Estimated by a model fitted to DFT

Q: What does surrogate r2SCAN+rVV10 give for I4/mcm Pt3Ge(101) on top of Pm-3m ScPt3(111)?
A: The work of separation is 3.83 J/m².

Task: estimate the surrogate r2SCAN+rVV10 result for Fe(110) on CeO2(110) (fluorite structure) (remark: this method failed a lab check: a work of adhesion's change between two substrates).
Answer: work of separation 1.88 J/m²

Q: What does surrogate r2SCAN+rVV10 give for Pnma Sr3SiO(100) on top of Immm CsS(101)?
A: The work of separation is 0.75 J/m².

Q: What does surrogate r2SCAN+rVV10 give for Pm-3m SrHg(100) on P6/mmm HfB2(0001)?
A: The work of separation is 2.9 J/m².

Q: What does surrogate r2SCAN+rVV10 give for Fd-3m ZnGa2O4(111) on top of Pm-3m CsBr(110)?
A: The work of separation is 1.03 J/m².

Q: What does surrogate r2SCAN+rVV10 give for P63/mmc Er(0001) on top of Fd-3m LuRh2(100)?
A: The work of separation is 3.8 J/m².

Task: estimate the surrogate r2SCAN+rVV10 result for Cmc21 WP2(010) on top of F-43m InSb(100) (remark: this method failed a lab check: work of separation).
Answer: work of separation 0.89 J/m²

Q: What does surrogate r2SCAN+rVV10 give for I4/mmm K2HgO2(001) on P4/nmm LaCuOSe(102)?
A: The work of separation is 0.59 J/m².

Task: estimate the surrogate r2SCAN+rVV10 result for I41md TaAs(103) on Fm-3m Li2Te(111) (remark: this method failed a lab check: work of separation).
Answer: work of separation 0.52 J/m²

Task: estimate the surrogate r2SCAN+rVV10 result for P6/mmm CoSn(10-10) on top of P63mc GaN(10-10) (remark: this method failed a lab check: work of separation).
Answer: work of separation 1.88 J/m²

Q: What does surrogate r2SCAN+rVV10 give for R32 Ni3S2(10-11) on top of R-3m PdCoO2(0001)?
A: The work of separation is 3.27 J/m².

Q: What does surrogate r2SCAN+rVV10 give for Pm-3m YbIn(111) on top of P63mc BeO(10-10) (remark: this method failed a lab check: work of separation)?
A: The work of separation is 1.25 J/m².